Q: What does ML-DFT (r2SCAN) give for dibarium silicide in Pnma?
A: The average LTC at 300 K excluding isotope scattering, from r2SCAN Boltzmann transport calculations is 1.0 W/m-K.